Estimates from a network trained on simulations for real and hypothetical materials:

orthorhombic Mg2PtCu (Amm2)
functional: ML-r2SCAN meta-GGA
imaginary dielectric function ε2 (interband only) at 3 eV: 8.5

Sr2O2Mg3 (Cmmm)
functional: ML-r2SCAN meta-GGA
absorptive part ε2 of the interband dielectric function averaged from 800 to 2500 nm: 14.6